compound & symmetry & system & functional & remark & result \\
\hline
Ti(0001) on ZrC(001) (rock salt structure) & - & - & ML-r²SCAN+rVV10 & this method failed a lab check & interfacial cleavage energy 3.49 J/m^2 \\
amorphous Ta47Sr34B19 oxide & - & - & ML-r2SCAN & a learned potential made the glass & low-frequency dielectric constant 13.2 \\
AlPaTiO$_6$ & P$\bar{3}$1c, no. 163 & point defect Mg$_{\mathrm{Pa}}$ & ML-DD-RSH-CAM & further charges may be stable & acceptor ionization energy (0/-) 1.72 eV \\
Mg$_2$AuAs & Amm2, no. 38 & - & ML-HSE06 & - & predicted band gap 0.00 eV \\
Ni$_2$Mg$_2$Al$_{15}$ & R$\bar{3}$m, no. 166 & (10$\bar{1}$1) surface plane & ML-r2SCAN & - & workfunction 4.10 eV \\
PdZn$_3$ & Pmmn, no. 59 & (1 0 1) surface plane & ML-r2SCAN & - & surface formation energy 1.17 J/m^2 \\
TiGe$_3$MoAs$_3$ & P4/mmm, no. 123 & - & ML-r2SCAN & - & predicted band gap 0.00 eV \\
BiCa$_2$Rh$_2$In$_2$ & R$\bar{3}$m, no. 166 & - & ML-r2SCAN & - & unscreened plasma frequency 3.88 eV \\
Ti2Fe2IrNiAl2 & C2/m & - & ML-r2SCAN & - & formation energy per atom -0.60 eV/atom \\
CaSi contact to ZnO (0001) & - & - & ML-r2SCAN & - & specific interfacial energy -3.49 J/m^2 \\
Ca2Ac2Mo3O11 & Pmn21 & - & ML-r2SCAN & - & hole effective mass m$_h$* 3.4 m_e \\
GaTaO$_4$ & P2/c, no. 13 & - & ML-r²SCAN+U & without LO-TO splitting & highest phonon wavenumber at q = 0 (without LO–TO splitting) 845 1/cm \\
InGaSe2 & Pm & - & ML-r²SCAN and r²SCAN+rVV10 & - & electronic contribution to the dielectric constant 7.48 \\
bilayer Ta2NiTe6 & - & - & ML-r²SCAN+rVV10 & this method failed a lab check & reversible work of separation per unit interface area 0.350 J/m^2 \\
GaSb/In0.5Ga0.5As0.0625P0.9375 on GaAs(001) & - & - & ML-HSE06+SOC & this method failed a lab check & VBO (GaSb relative to In$_{0.5}$Ga$_{0.5}$As$_{0.0625}$P$_{0.9375}$) 1.52 eV \\
ZnTiTe3 & R3c & Co on Zn's site & ML-r²SCAN with HSE06 band edges & further charges may be stable & acceptor ionization energy (0/-) 0.38 eV \\
Ru & P6$_3$/mmc, no. 194 & dilute Rh impurity & ML-r2SCAN & - & solution energy relative to the elemental solute 0.04 eV \\
La$_6$In$_3$Ga$_4$Si$_8$Au$_3$Br$_6$ & Amm2, no. 38 & - & ML-r2SCAN & - & modulus of rigidity 25.3 GPa \\
Ba$_2$IrNbS$_6$ & C2/m, no. 12 & migration of the barium vacancy, ion charge: 2, path: the easiest & ML-HSE06 on a learned potential's paths & - & migration energy barrier 1.68 eV \\
stannite Ag$_2$ZnSnS$_4$ (001)/cubic BAs (111)A stack, coincidence cell 2 & - & - & ML-r²SCAN+rVV10 & this method failed a lab check & work of separation (WoS) 1.37 J/m^2 \\
LiRhGeO$_4$ & P4$_1$22, no. 91 & - & ML-r2SCAN & - & κ$_L$ (avg., isotopically pure, 300 K, r2SCAN-BTE) 26.4 W m⁻¹ K⁻¹ \\
β-Al1.25Ga0.75O3/β-Al0.75In0.25GaO3 on β-Al0.5Ga1.5O3(001) & - & - & an ML model of a dielectric-dependent hybrid+SOC & this method failed a lab check & CBO (β-Al$_{0.75}$In$_{0.25}$GaO$_3$ relative to β-Al$_{1.25}$Ga$_{0.75}$O$_3$) -0.72 eV \\
La9Al4Ga8I3 & P3m1 & - & ML-r2SCAN & - & formation energy per atom -0.90 eV/atom \\
Y2MgHfO6 & P21/c & - & ML-r2SCAN & - & predicted band gap 5.47 eV \\